Properties predicted by machine learning (not calculations)

ScCu10AgPPd6Rh in P4/nmm; ML-r²SCAN; reflectivity at 633 nm 60.2 %
Sr6Mg8GeBr3 in C2/m; ML-r²SCAN; reflectivity at 633 nm 52.8 %
ZrSi3Hg3Te4Mo5 in F-43m; ML-r2SCAN+rVV10; reflectivity at 633 nm 46.2 %
Ca4Al3 in I4/mmm; ML-r²SCAN; reflectivity at 633 nm 64.2 %
La3Mg2Ag3In in Amm2; ML-r²SCAN; reflectivity at 633 nm 62.3 %
LaScAg2Sn2 in P3m1; ML-r²SCAN; reflectivity at 633 nm 54.4 %
LaRuSc2 in P21/m; ML-r²SCAN; reflectivity at 633 nm 54.6 %
Hf3Rh2Ag3 in P-62m; ML-r²SCAN; reflectivity at 633 nm 54.5 %